A fitted model's guesses for materials that may not exist (not simulated directly).

When C16H38N4O4 (P-1) is calculated with ML-r²SCAN+rVV10, the effective mass of holes is 13.5 m_e.

When Na3ScF6 (R3) is calculated with ML-r2SCAN, the effective mass of holes is 23.9 m_e.

When KZnSb (potassium zinc antimonide) (P6_3/mmc) is calculated with ML-r²SCAN+rVV10, the effective mass of holes is 0.314 m_e.

We ran ML-r2SCAN on Cs6CdF8 (cesium cadmium fluoride) (R-3) and found that its effective mass of holes is 19.1 m_e.

When ordered Sr1.5Ca1.5MnO5 (I4/mcm) is calculated with ML-r²SCAN+rVV10, the effective mass of holes is 3.2 m_e.

When Sn28H26N2Po2 (Fmm2) is calculated with ML-r²SCAN+rVV10, the effective mass of holes is 0.59 m_e.

We ran ML-r²SCAN+rVV10 on GeH29C4N30O11 (P6_3mc) and found that its effective mass of holes is 17.1 m_e.

When Y2InVO6 (yttrium indium vanadium oxide) (P2_1/c) is calculated with ML-r²SCAN+U, the effective mass of holes is 9.9 m_e.

When Sn3Hf2O9F2 (C2/c) is calculated with ML-r²SCAN+rVV10, averaged at 300 K, the mean hole effective mass mh* is 3.22 m_e.

When K2NaNb2AgO2F10 (P4/nmm) is calculated with ML-r2SCAN, the effective mass of holes is 12.9 m_e.

When Ga2TeF4 (Pc) is calculated with ML-r²SCAN+rVV10, the effective mass of holes is 0.89 m_e.

We ran ML-r2SCAN on CsClF4 (I4/mcm) and found that its effective mass of holes is 23.1 m_e.

We ran ML-r2SCAN on HfZr2Ti9O24 (hafnium zirconium titanium oxide) (P2_1/c) and found that its effective mass of holes is 2.82 m_e.

We ran ML-r2SCAN on NaCoIrS3 (sodium cobalt iridium sulfide) (I4_122) and found that its effective mass of holes is 3.02 m_e.

We ran ML-r²SCAN+rVV10 on BaAg2SiTe3S (Cm) and found that its effective mass of holes is 0.38 m_e.

We ran ML-r2SCAN on RbTl(BH4)2 (R-3m) and found that its effective mass of holes is 1.32 m_e.

When TlSn2AlCl4 (thallium tin aluminum chloride) (P1) is calculated with ML-r²SCAN+rVV10, the effective mass of holes is 0.76 m_e.

When BaZrBr6 (barium zirconium bromide) (C2/m) is calculated with ML-r²SCAN+rVV10, the effective mass of holes is 1.55 m_e.

When CdInTeI (R3m) is calculated with ML-r²SCAN+rVV10, the effective mass of holes is 0.51 m_e.

When CuWO3 (copper tungsten oxide) (C2/c) is calculated with ML-r2SCAN, the effective mass of holes is 2.31 m_e.

When Rb4ScNp3S8 (rubidium scandium neptunium sulfide) (R-3m) is calculated with ML-r²SCAN+rVV10, the effective mass of holes is 1.07 m_e.

When Al2SeS2 (Immm) is calculated with ML-r2SCAN, the effective mass of holes is 0.66 m_e.

When intermetallic LiNbCoAl (F-43m) is calculated with ML-r2SCAN, the effective mass of holes is 0.70 m_e.

When FeW3(PTe4)6 (P1) is calculated with ML-r²SCAN+U, the effective mass of holes is 1.94 m_e.